Within ML-r2SCAN+U, Ni2Zn4La4TeO15 (space group C2) is found to have a hole mass of 2.48 m_e. Within ML-r²SCAN, ordered Sn0.5Ge1.5MoO6 (space group C2/c) is found to have a hole mass of 6.6 m_e. Within ML-r2SCAN+rVV10, Ca3TeS2 (space group P-3m1) is found to have a hole mass of 0.68 m_e. Within ML-r2SCAN+rVV10, HgAgCl4 (space group P21/c) is found to have a hole mass of 5.0 m_e.